Properties predicted by machine learning for possibly hypothetical materials (not first-principles results)

ML-r2SCAN, quasi-harmonic to first order run on TlInPd₉W (space group Amm2, No. 38) finished: mean linear thermal expansion coefficient at room temperature from r2SCAN = 12.5 ppm/°C
ML-r2SCAN, quasi-harmonic to first order run on ZnMoO₄ (space group I4̄, No. 82) finished: mean linear thermal expansion coefficient at room temperature from r2SCAN = 12.9 ppm/°C